Compound; Space group; Theory; Interband contribution to ε_2 at 5 eV
Y16Sn3GeSe9O3; Pm-3m; ML-r²SCAN+rVV10; 6.50
V8GeSb2As2PN2; Cm; ML-r²SCAN; 10.8